Estimates, from a fitted model

# ML-estimated band gap energy [eV]; ML-estimated high-frequency dielectric constant; ML-estimated formation enthalpy [eV per atom]
gallium magnesium thallium nitride (GaMg4TlN4) = 2.17, 5.6, -0.65
Mg0.02Li0.98BO2 = 7.37, 2.47, -2.66
rubidium iridium bromide (Rb2IrBr6) = 1.49, 4.39, -1.15
zirconium titanium oxide (Zr0.69Ti0.31O2) = 3.76, 5.1, -3.60
BaSr(SO4)2 = 8.15, 2.73, -2.53
Mg2.4Ca0.6AsN = 1.53, 7.8, -0.97
BaCd0.2Mn1.8As2 = 0.81, 11.3, -0.82
Cs2TiTeO6 = 3.42, 3.46, -2.19
SbGaS0.99Se1.01 = 1.15, 9.6, -0.54
HfWSe2S9 = 1.54, 6.2, -0.58
Zn3CdGa2Ag2Te8 = 1.41, 8.0, -0.42
CuH6Br2N2 = 2.70, 3.21, -0.44
Cr2CuAgSe4 = 0.50, 11.8, -0.54
LiB0.95As0.05H4O4 = 6.31, 2.26, -1.67
F2Ge3S9Sr4 = 2.95, 4.31, -1.80
lithium zinc niobium oxide (Li0.58Zn0.42NbO3) = 3.69, 4.75, -2.64